Calculated results with some random noise added

Calculations on the complex formed by La on the Hf site and Ta on the Hf site (LaHf–TaHf) in HfZrO4 (Pc) (atomically ordered alloy) with approximate HSE06 hybrid DFT yield an association energy for La_Hf (q = -1) + Ta_Hf (q = -1) ⇌ (La_Hf-Ta_Hf) (q = -2) (energy cost of separating the pair) of -0.08 eV.

With approximate HSE06 hybrid DFT, we obtain for Co migration by the interstitial mechanism in CaF2 (Fm-3m) (fluorite-type, charge +2, unpaired electrons: 3) (remark: By the program's test, r2SCAN's top is a crossing of two electronic states, and not a smooth saddle) a migration barrier in all three dimensions of 2.56 eV.

With approximate HSE06 hybrid DFT, we obtain for N on Si's site next to Se on Si's site in diamond cubic Si (Fd-3m) an association energy for neutral pair from neutral constituents (energy cost of separating the pair) of 1.91 eV.

With approximate HSE06 hybrid DFT, we obtain for the complex formed by Al on the Zn site and Li on the Zn site (AlZn–LiZn) in B4 ZnO (remark: a level of Li_Zn(0) may be missing; Li_Zn probably holds its hole too weakly here) an association energy for Fermi level at the valence band maximum (energy cost of separating the pair) of 0.18 eV.

With approximate HSE06 hybrid DFT, we obtain for interstitial Sb (Sb_i) diffusion in zinc-blende GaP (q=+1) a migration barrier in all three dimensions of 1.43 eV.

Calculations on the complex formed by La on the Hf site and Sc on the Hf site (LaHf–ScHf) in monoclinic HfO2 with approximate HSE06 hybrid DFT (remark: the host may rearrange around La_Hf–Sc_Hf(+1); a lower state of La_Hf–Sc_Hf(+1) may be missing; the host may rearrange around La_Hf(+2); the host may rearrange around Sc_Hf(+1)) yield an association energy for Fermi level at the host's own trapped hole's level (energy cost of separating the pair) of 1.74 eV.

With approximate HSE06 hybrid DFT, we obtain for vacancy-assisted diffusion of substitutional Al on Ga sites in wurtzite GaN (q=-3) a (0 0 1) in-plane migration barrier of 1.56 eV.

Calculations on the complex formed by Mg on the Sc site and the H interstitial (Mg_Sc–H_i) in bixbyite Sc2O3 with approximate HSE06 hybrid DFT yield an association energy for Mg_Sc (q = -1) + H_i (q = -1) ⇌ (Mg_Sc-H_i) (q = -2) (energy cost of separating the pair) of 0.64 eV.

With approximate HSE06 hybrid DFT, we obtain for the complex formed by La on the Hf site and Ti on the Hf site (LaHf–TiHf) in zircon-type HfSiO4 an association energy for La_Hf (q = 0) + Ti_Hf (q = 0) ⇌ (La_Hf-Ti_Hf) (q = 0) (energy cost of separating the pair) of 0.46 eV.

With approximate HSE06 hybrid DFT, we obtain for interstitial Ga (Ga_i) diffusion in garnet Y3Al5O12 (q=+3) a migration barrier in all three dimensions of 0.85 eV.

Calculations on the complex formed by F on the O site and N on the O site (FO–NO) in hexagonal GeO2 with approximate HSE06 hybrid DFT (remark: F_O–N_O(+1) has rearranged away from the named sites) yield an association energy for F_O (q = +1) + N_O (q = 0) ⇌ (F_O-N_O) (q = +1) (energy cost of separating the pair) of 0.32 eV.

With approximate HSE06 hybrid DFT, we obtain for the complex formed by the F interstitial and the F interstitial (F_i–F_i) in zinc-blende SiGe (atomically ordered alloy) (remark: F_i–F_i(0) can rearrange into a lower defect; at or just beyond a band edge in HSE06) a (0/-2) transition level above the valence band of 1.26 eV.

Calculations on the complex formed by As on the Si site and C on the O site (AsSi–CO) in α-quartz SiO2 with approximate HSE06 hybrid DFT (remark: As_Si–C_O(+1) can rearrange into a lower defect; As_Si–C_O can rearrange into a lower defect; the host may rearrange around As_Si–C_O(+2)) yield a (+2/+1) double donor level above the valence band of 1.3 eV.

With approximate r2SCAN meta-GGA, we obtain for vacancy-assisted diffusion of substitutional Cr on Ni sites in orthorhombic NiSi a migration barrier along [0 1 0] of 2.26 eV.

Calculations on Au migration by the vacancy mechanism in Nb (Im-3m) (bcc, on Nb's site, paired with a vacancy of Nb) with approximate r2SCAN meta-GGA yield a migration barrier in all three dimensions of 1.12 eV.

Calculations on the complex formed by N on the S site and a missing S atom (NS–VS) in 2H-WS2 (P63/mmc) with approximate HSE06 hybrid DFT yield a (0/-1) acceptor level above the valence band of 0.3 eV.

Calculations on Ge on Si's site next to P on Si's site in beta-Si3N4 (P63/m) with approximate HSE06 hybrid DFT (remark: Ge_Si–P_Si(-5) has rearranged away from the named sites; some electrons of Ge_Si–P_Si(-5) may be the host's own; Ge_Si–P_Si(-5) may not be converged; some electrons of P_Si(-3) may be the host's own) yield an association energy for Ge_Si (q = -2) + P_Si (q = -3) ⇌ (Ge_Si-P_Si) (q = -5) (energy cost of separating the pair) of -1.62 eV.

With approximate r2SCAN meta-GGA, we obtain for Mo migration by the interstitial mechanism in ZnTe (F-43m) (zinc-blende, charge 0) (remark: The search reached its limit of time before it had tried every likely hop, so a lower path is likelier than usual; At the highest saddle the closed shell isn't the lowest electronic state; If the spin changes on the way, to 4 unpaired electrons, the barrier in r2SCAN could be as low as 0.58 eV; If the spin changes on the way, to 4 unpaired electrons, the barrier in HSE06 could be as low as 0.59 eV; If the spin changes on the way, to 2 unpaired electrons, the barrier in r2SCAN in the smaller cell could be as low as 1.16 eV) a migration barrier in all three dimensions of 1.73 eV.

Calculations on the complex formed by Ga on the Al site and N on the O site (GaAl–NO) in theta-Al2O3 with approximate HSE06 hybrid DFT yield an association energy for Ga_Al (q = 0) + N_O (q = +1) ⇌ (Ga_Al-N_O) (q = +1) (energy cost of separating the pair) of 0.35 eV.

With approximate HSE06 hybrid DFT, we obtain for the complex formed by a missing Be atom and the H interstitial (V_Be–H_i) in wurtzite BeO (P63mc) a (-1/-3) transition level above the valence band of 8.11 eV.

With approximate HSE06 hybrid DFT, we obtain for the complex formed by Be on the B site and Si on the B site (BeB–SiB) in h-BN an association energy for Be_B (q = -1) + Si_B (q = +1) ⇌ (Be_B-Si_B) (q = 0) (energy cost of separating the pair) of 0.71 eV.

Calculations on the complex formed by B on the C site and P on the C site (BC–PC) in 4H-SiC with approximate HSE06 hybrid DFT yield an association energy for neutral pair from neutral constituents (energy cost of separating the pair) of 2.87 eV.

With approximate r2SCAN meta-GGA, we obtain for vacancy-assisted diffusion of substitutional Mg on La sites in hexagonal La2O3 (q=-4) (remark: The guest and the vacancy have formal charges of one sign, so they may repel, and be kept together only by the definition) a (0 0 1) in-plane migration barrier of 1.24 eV.

With approximate HSE06 hybrid DFT, we obtain for the complex formed by Ga on the Al site and Ti on the Al site (GaAl–TiAl) in wurtzite AlN an association energy for Ga_Al (q = 0) + Ti_Al (q = 0) ⇌ (Ga_Al-Ti_Al) (q = 0) (energy cost of separating the pair) of 0.32 eV.

With approximate HSE06 hybrid DFT, we obtain for the complex formed by Cl on the O site and Fe on the Ga site (ClO–FeGa) in beta-Ga2O3 a (+1/0) donor level above the valence band of 2.6 eV.

With approximate HSE06 hybrid DFT, we obtain for the complex formed by Mg on the Ti site and a missing O atom (MgTi–VO) in rutile (TiO2) (remark: sensitive to the host's soft mode; the host may rearrange around Mg_Ti–v_O(+2)) an association energy for Mg_Ti (q = 0) + V_O (q = +2) ⇌ (Mg_Ti-V_O) (q = +2) (energy cost of separating the pair) of 0.7 eV.

With approximate HSE06 hybrid DFT, we obtain for the complex formed by B on the Ga site and Cu on the Ga site (BGa–CuGa) in ZB GaAs an association energy for Fermi level at the conduction band minimum (energy cost of separating the pair) of 0.31 eV.

Calculations on Ti on Mg's site next to interstitial H in MgO (Fm-3m) with approximate HSE06 hybrid DFT yield an association energy for Ti_Mg (q = 0) + H_i (q = -1) ⇌ (Ti_Mg-H_i) (q = -1) (energy cost of separating the pair) of 0.48 eV.

With approximate HSE06 hybrid DFT, we obtain for Ga on P's site in zinc-blende InP (F-43m) a (-1/-2) double acceptor level above the valence band of 1.11 eV.

With approximate HSE06 hybrid DFT, we obtain for the complex formed by Mo on the In site and a missing In atom (MoIn–VIn) in bixbyite In2O3 (Ia-3) (remark: the host may rearrange around Mo_In–v_In(+3); v_In(+2) can rearrange into a lower defect; the host may rearrange around v_In(+2)) an association energy for Fermi level at the host's own trapped hole's level (energy cost of separating the pair) of 0.18 eV.

With approximate HSE06 hybrid DFT, we obtain for the complex formed by N on the O site and Ta on the Zr site (NO–TaZr) in monoclinic ZrO2 (remark: N_O–Ta_Zr(+6) may not be converged) a (+6/+5) transition level above the valence band of -0.15 eV.

With approximate r2SCAN meta-GGA, we obtain for interstitial H (H_i) diffusion in rhombohedral LiTaO3 (q=+1) a migration barrier along [1 -1 -1] of 0.53 eV.